Surrogate-model predictions

[ML-r2SCAN+rVV10] P63/mmc Mg(10-10) on Pnnm RuAs2(010) (remark: this method failed a lab check: work of separation): work of separation = 1.9 J/m²
[ML-r2SCAN+rVV10] P6/mmm YSi2(10-10) on I4/mcm Cr5B3(001): work of separation = 4.29 J/m²
[ML-r2SCAN+rVV10] hexagonal MoN(112̄0) covered by tetragonal CoPt(001): work of separation = 3.92 J/m²
[ML-r2SCAN+rVV10] P63/mmc V2AlC(0001) on Pmmn Ag3Sn(001): work of separation = 3.45 J/m²